Estimated by a model fitted to DFT

According to ML-predicted r2SCAN, migration of the Ti interstitial in 4H-SiC (+3 charge state) has a migration barrier of 2.79 eV.
At the ML-HSE06 level, migration of the N interstitial in tetragonal TiSrO3 (+1 charge state) shows a migration barrier of 1.35 eV.